Rough figures, taken from calculations and perturbed at random

Crystal, Symmetry, Case, Method, Remark, Result
wurtzite GaN, P63mc, As on N's site next to Ca on Ga's site, approximate HSE06, As_N–Ca_Ga(+4) can rearrange into a lower defect; As_N–Ca_Ga(+4) may not be converged; As_N–Ca_Ga can rearrange into a lower defect; the host may rearrange around As_N–Ca_Ga(+4), (+4/+3) transition level above the valence band 0.06 eV
monoclinic HfO2, -, defect pair of N at the O position and Si at the Hf position, approximate HSE06, some electrons of N_O–Si_Hf(-2) may be the host's own, (-1/-2) double acceptor level above the valence band 5.6 eV